Predictions of a model fitted to DFT for materials that may not exist (not first-principles results):

When amorphous Cr62Bi38 oxide is calculated with ML-r2SCAN+rVV10 (remark: a learned potential made the glass), the modulus of elasticity in tension is 46.4 GPa.
When amorphous Nb59Ti28Al13 oxide is calculated with ML-r2SCAN+rVV10 (remark: a learned potential made the glass), the modulus of elasticity in tension is 86 GPa.
We ran ML-r²SCAN on a-C-P-B (18 at.% P and 9 at.% B, balance C) (remark: a learned potential made the glass; the modulus is about 15% above a fully relaxed glass's) and found that its modulus of elasticity in tension is 171 GPa.
We ran ML-r2SCAN+rVV10 on amorphous zinc tin aluminum silicon oxide (Zn$_{0.61}$Sn$_{0.18}$Al$_{0.13}$Si$_{0.08}$O$_{1.325}$) (remark: a learned potential made the glass) and found that its modulus of elasticity in tension is 106 GPa.